Learned estimates of DFT results for materials that may not exist (not calculations):

At the ML-r2SCAN level, a Si6C3N(10-14) slab (R3) shows a surface energy σ of 1.87 J m⁻².

At the ML-r2SCAN level, the (211) surface of PuMnAl4 (Pmma) shows a surface energy σ of 1.39 J m⁻².

According to ML-r2SCAN, an Y3Au4Al7(51-2) slab (C2/m) has a surface energy σ of 1.33 J m⁻².

At the ML-PBEsol level, a LuPd2Si(110) slab (Pnma) shows a surface energy σ of 1.64 J m⁻².